These calculated values have been blurred a little, so none is exact

| crystal | symmetry | case | functional | remark | result |
|---|---|---|---|---|---|
| zircon-type HfSiO4 | - | aluminum hopping between interstitial positions, +3 charge state | approximate DFT-HSE06 | - | barrier to migration in the [0 0 1] direction 0.78 eV |
| 4H-SiC | P63mc | C on Si's site next to Si on C's site | approximate DFT-HSE06 | - | donor level (+/0) below Ec 2.77 eV |
| diamond-cubic Ge | Fd-3m | Ga on Ge's site next to N on Ge's site | approximate DFT-HSE06 | - | association energy ((Ga_{Ge}-N_{Ge})[−] from Ga_{Ge}[−] + N_{Ge}[0], positive means attraction) 0.73 eV |
| alpha-quartz SiO2 | P3221 | Mg on Si's site next to a vacancy of O | approximate DFT-HSE06 | - | acceptor level (0/−) below Ec 3.14 eV |
| cubic diamond (C) | - | substitutional nitrogen impurity (N_{C}) | approximate DFT-HSE06 | - | donor level (+/0) above Ev 3.45 eV |
| polar orthorhombic HfO2 | Pca21 | defect pair of an oxygen vacancy defect and substitutional titanium on the hafnium site (v_{O}–Ti_{Hf}) | approximate DFT-HSE06 | - | transition level (+/−) above Ev 4.18 eV |
| β-Ga2O3 | C2/m | defect pair of substitutional zirconium on the gallium site and substitutional tin on the gallium site (Zr_{Ga}–Sn_{Ga}) | approximate DFT-HSE06 | - | association energy (Fermi level at the conduction band minimum, positive means attraction) -0.12 eV |
| hexagonal La2O3 | P-3m1 | defect pair of an oxygen vacancy defect and substitutional nitrogen on the oxygen site (v_{O}–N_{O}) | approximate DFT-HSE06 | a level of N_O–v_O may be missing | triple acceptor level (2−/3−) above Ev 5.36 eV |
| rhombohedral YOF | - | sulfur hopping between interstitial positions, -2 charge state | approximate DFT-HSE06 | In r2SCAN a form with the displaced host atom further from the guest, or the host further rearranged, lies up to 0.2 eV below the lowest compact form | migration barrier in the (0 0 1) plane 1.1 eV |
| ZnSe | - | migration of the Cl_{Se}–v_{Se} pair, +3 charge state | approximate DFT-HSE06 | The guest and the vacancy have formal charges of one sign, so they may repel, and be kept together only by the definition | migration barrier in all three dimensions 1.08 eV |
| monoclinic InGaZnO4 | P2/m | defect pair of substitutional tin on the indium site and gallium on the zinc site (Sn_{In}–Ga_{Zn}), compositionally ordered alloy | approximate DFT-HSE06 | - | association energy (Fermi level at the conduction band minimum, positive means attraction) -0.35 eV |
| C-type Y2O3 | - | defect pair of a native oxygen interstitial and a native oxygen interstitial (O_{i}–O_{i}) | approximate DFT-HSE06 | - | transition level (0/2−) above Ev 2.26 eV |
| AlN | - | defect pair of a nitrogen vacancy defect and an aluminum vacancy defect (v_{N}–v_{Al}) | approximate DFT-HSE06 | - | donor level (+/0) above Ev 1.52 eV |
| ZnO | - | defect pair of a zinc vacancy defect and substitutional copper on the zinc site (v_{Zn}–Cu_{Zn}) | approximate DFT-HSE06 | - | donor level (+/0) above Ev 0.62 eV |
| hcp Co | - | vacancy-mediated vanadium diffusion on the cobalt sublattice | approximate DFT-r2SCAN | - | migration barrier in all three dimensions 0.38 eV |
| monoclinic ZrO2 | P21/c | Mg on Zr's site next to Y on Zr's site | approximate DFT-HSE06 | - | association energy ((Mg_{Zr}-Y_{Zr})[−] from Mg_{Zr}[0] + Y_{Zr}[−], positive means attraction) 0.72 eV |
| bulk 2H-MoS2 | - | potassium hopping between interstitial positions, +1 charge state | approximate DFT-r2SCAN | r2SCAN's barrier changed by -0.35 eV from the smaller supercell to the larger, so it may not be converged in the cell's size | migration barrier in the (0 0 1) plane 1.01 eV |
| rutile TiO2 | - | defect pair of an oxygen vacancy defect and an oxygen vacancy defect (v_{O}–v_{O}) | approximate DFT-HSE06 | sensitive to the host's soft mode; v_O–v_O(+4) may not be converged | transition level (4+/0) above Ev 2.46 eV |
| GaAs | - | defect pair of interstitial lithium and substitutional beryllium on the gallium site (Li_{i}–Be_{Ga}) | approximate DFT-HSE06 | - | association energy ((Be_{Ga}-Li_{i})[0] from Be_{Ga}[−] + Li_{i}[+], positive means attraction) -0.33 eV |
| beta-Si3N4 | - | defect pair of a nitrogen vacancy defect and substitutional hafnium on the silicon site (v_{N}–Hf_{Si}) | approximate DFT-HSE06 | - | association energy ((Hf_{Si}-v_{N})[−] from Hf_{Si}[0] + v_{N}[−], positive means attraction) 2.22 eV |
| GaP | - | defect pair of substitutional sulfur on the phosphorus site and substitutional cadmium on the gallium site (S_{P}–Cd_{Ga}) | approximate DFT-HSE06 | - | association energy (neutral defects, positive means attraction) 3.48 eV |
| SrTiO3 | I4/mcm | Br migration by the interstitial mechanism, tetragonal, charge +1 | approximate DFT-r2SCAN | The lowest form's or the saddle's largest moves, in the smaller cell and then in HSE06, add up to over 0.8 Å, so HSE06's value is less sure | migration barrier in all three dimensions 0.95 eV |
| AlAs | - | migration of the Be_{Al}–v_{Al} pair, -4 charge state | approximate DFT-r2SCAN | The guest and the vacancy have formal charges of one sign, so they may repel, and be kept together only by the definition | migration barrier in all three dimensions 2.22 eV |
| argutite (GeO2) | - | defect pair of substitutional gallium on the germanium site and substitutional arsenic on the germanium site (Ga_{Ge}–As_{Ge}) | approximate DFT-HSE06 | - | association energy (neutral defects, positive means attraction) 3.87 eV |
| GaN | - | defect pair of interstitial hydrogen and substitutional tin on the gallium site (H_{i}–Sn_{Ga}) | approximate DFT-HSE06 | - | association energy ((Sn_{Ga}-H_{i})[0] from Sn_{Ga}[+] + H_{i}[−], positive means attraction) 1.03 eV |
| Si | - | defect pair of a substitutional zinc impurity and a substitutional gallium impurity (Zn_{Si}–Ga_{Si}) | approximate DFT-HSE06 | - | association energy ((Ga_{Si}-Zn_{Si})[0] from Ga_{Si}[−] + Zn_{Si}[+], positive means attraction) 1.46 eV |
| Cu2O | Pn-3m | Zn on Cu's site next to interstitial H | approximate DFT-HSE06 | - | association energy ((Zn_{Cu}-H_{i})[2+] from Zn_{Cu}[+] + H_{i}[+], positive means attraction) -0.15 eV |
| garnet Y3Al5O12 | - | gold hopping between interstitial positions, -1 charge state | approximate DFT-r2SCAN | r2SCAN's barrier changed by +0.37 eV from the smaller supercell to the larger, so it may not be converged in the cell's size; In r2SCAN a form with the displaced host atom further from the guest, or the host further rearranged, lies up to 0.9 eV below the lowest compact form | migration barrier in all three dimensions 1.55 eV |
| α-Al2O3 | R-3c | Ca on Al's site next to Hf on Al's site | approximate DFT-HSE06 | - | association energy ((Ca_{Al}-Hf_{Al})[−] from Ca_{Al}[−] + Hf_{Al}[0], positive means attraction) -0.12 eV |
| zinc-blende BAs | - | lanthanum hopping between interstitial positions, +3 charge state | approximate DFT-r2SCAN | r2SCAN's barrier changed by -0.31 eV from the smaller supercell to the larger, so it may not be converged in the cell's size; The final single points moved r2SCAN's barrier by +0.19 eV, so it depends on the k-points, or on which electronic state a run finds | migration barrier in all three dimensions 2.46 eV |
| Pt | Fm-3m | B migration by the interstitial mechanism, fcc | approximate DFT-r2SCAN | - | migration barrier in all three dimensions 1.25 eV |
| ZrSiO4 | I41/amd | S migration by the vacancy mechanism, zircon-type, on O's site, paired with a vacancy of O, charge +2 | approximate DFT-r2SCAN | - | migration barrier in all three dimensions 2.76 eV |